Estimates from a network trained on simulations for possibly hypothetical materials (not simulated directly).

TaCrSi4 (C2/m) by ML-r2SCAN meta-GGA => normalized volume derivative of the magnetic moment, (V/M)(dM/dV) 5.20